Machine-learning estimates, not calculations

{"formula": "Al₃Sc (111) deposited on MgF₂ (100) (rutile structure)", "xc": "ML-predicted r2SCAN+rVV10", "remark": "this method failed a lab check: a work of adhesion's change between two substrates", "separation work [J m⁻²]": 0.33}
{"formula": "film of MgGeP₂ (110) on AgScO₂ (011̄2)", "xc": "ML-predicted r2SCAN+rVV10", "ideal work of separation (W_sep) [J m⁻²]": 0.79}
{"formula": "I4/mmm NbPd3(001) on Fd-3m LaRu2(100)", "xc": "ML-predicted r2SCAN+rVV10", "ideal work of separation (W_sep) [J m⁻²]": 4.39}
{"formula": "film of TaNi₂ (110) on Mo₂N (100)", "xc": "ML-predicted r2SCAN+rVV10", "ideal work of separation (W_sep) [J m⁻²]": 4.18}
{"formula": "film of TiSi (110) on Ca₂Al₂O₅ (010)", "xc": "ML-predicted r2SCAN+rVV10", "remark": "this method failed a lab check: work of separation", "ideal work of separation (W_sep) [J m⁻²]": 1.83}
{"formula": "film of ZrGe (001) on CaAgP (0001)", "xc": "ML-predicted r2SCAN+rVV10", "remark": "this method failed a lab check: work of separation", "ideal work of separation (W_sep) [J m⁻²]": 1.39}
{"formula": "film of PtIn₂ (111) on TaB₂ (101̄1)", "xc": "ML-predicted r2SCAN+rVV10", "ideal work of separation (W_sep) [J m⁻²]": 1.61}
{"formula": "film of Cu₃Sn (100) on NiSi₂ (110)", "xc": "ML-predicted r2SCAN+rVV10", "ideal work of separation (W_sep) [J m⁻²]": 2.04}
{"formula": "film of TiSe (101̄0) on KI (100)", "xc": "ML-predicted r2SCAN+rVV10", "remark": "this method failed a lab check: work of separation", "ideal work of separation (W_sep) [J m⁻²]": 0.27}
{"formula": "film of Mo₂N (001) on YSb (100)", "xc": "ML-predicted r2SCAN+rVV10", "ideal work of separation (W_sep) [J m⁻²]": 2.89}
{"formula": "film of CdP₂ (110) on ZnAl₂Se₄ (100)", "xc": "ML-predicted r2SCAN+rVV10", "ideal work of separation (W_sep) [J m⁻²]": 0.24}
{"formula": "film of Ni₂Si (001) on PbF₂ (110)", "xc": "ML-predicted r2SCAN+rVV10", "remark": "this method failed a lab check: work of separation", "ideal work of separation (W_sep) [J m⁻²]": 0.84}
{"formula": "Pna21 MgGeN2(100) on I4/mcm BaTe2(112)", "xc": "ML-predicted r2SCAN+rVV10", "ideal work of separation (W_sep) [J m⁻²]": 1.06}
{"formula": "film of FePt (101) on 1T'-MoTe₂ (001)", "xc": "ML-predicted r2SCAN+rVV10", "ideal work of separation (W_sep) [J m⁻²]": 1.21}
{"formula": "film of ScCl₃ (0001) on AlN (0001)B", "xc": "ML-predicted r2SCAN+rVV10", "ideal work of separation (W_sep) [J m⁻²]": 0.53}
{"formula": "film of MnAl (001) on Ru₂B₃ (101̄2)", "xc": "ML-predicted r2SCAN+rVV10", "ideal work of separation (W_sep) [J m⁻²]": 4.62}